# Approximate values from a learned model (not first-principles results)

Task: estimate the ML-r2SCAN result for SrSnF$_4$ (#129).
Answer: mean lattice thermal conductivity with one isotope of each element at 300 K by the Boltzmann equation in r2SCAN 1.69 W/(m K)

Q: What does ML-r2SCAN give for GaBO3 (R-3c) (at 300 K)?
A: The isotopically pure lattice thermal conductivity is 17.5 W/(m K).

Q: What does ML-r2SCAN+rVV10 give for K$_3$Tl$_5$Br$_8$ (#221) (300 K)?
A: The isotopically pure lattice thermal conductivity is 0.50 W/(m K).

Task: estimate the ML-r2SCAN result for Ca1 Hf1 Te3 (Pnma) (temp. 300 K).
Answer: isotopically pure lattice thermal conductivity 1.21 W/(m K)